Neural-network predictions

Task: estimate the ML-r2SCAN+rVV10 result for a-Ge67W14Si16Te3 (remark: a learned potential made the glass).
Answer: formation energy 0.2 eV/atom

Q: What does ML-DFT (r2SCAN) give for a-Zr49B29P16Fe6 (remark: a learned potential made the glass)?
A: The formation energy is -0.6 eV/atom.

Task: estimate the ML-r2SCAN+rVV10 result for amorphous 88.6La2O3-9.5SiO2-1.9Y2O3 (mol%) (remark: a learned potential made the glass).
Answer: formation energy -3.7 eV/atom

Q: What does ML-r2SCAN+rVV10 give for amorphous Si43H27C30 at 2.045 g/cm³ (remark: a learned potential made the glass)?
A: The formation energy is 0.2 eV/atom.

Task: estimate the ML-r2SCAN+rVV10 result for amorphous Sb6Te76Se18 (remark: a learned potential made the glass).
Answer: formation energy 0.1 eV/atom

Q: What does ML-r2SCAN+rVV10 give for amorphous 60CaO-35SiO2-5GeO2 (mol%) (remark: a learned potential made the glass)?
A: The formation energy is -3.2 eV/atom.

Q: What does ML-r2SCAN+rVV10 give for amorphous 79ZnO-15ZrO2-6GeO2 (mol%) (remark: a learned potential made the glass)?
A: The formation energy is -2.0 eV/atom.

Task: estimate the ML-r2SCAN+rVV10 result for a-Si90B10 (ρ = 3.274 g/cm³) (remark: a learned potential made the glass).
Answer: formation energy 0.3 eV/atom

Q: What does ML-r2SCAN+rVV10 give for amorphous 29.9La2O3-53.2HfO2-16.9TeO2 (mol%) (remark: a learned potential made the glass)?
A: The formation energy is -3.4 eV/atom.

Task: estimate the ML-DFT (r2SCAN) result for a-Co22Fe22B52C4 (remark: a learned potential made the glass).
Answer: formation energy 0.0 eV/atom

Q: What does ML-r2SCAN+rVV10 give for amorphous 51SnO2-36BaO-13ZnO (mol%) (remark: a learned potential made the glass)?
A: The formation energy is -2.1 eV/atom.

Task: estimate the ML-r2SCAN+rVV10 result for amorphous 52.7SiO2-19.8Al2O3-27.5CaO (mol%) (remark: a learned potential made the glass).
Answer: formation energy -3.2 eV/atom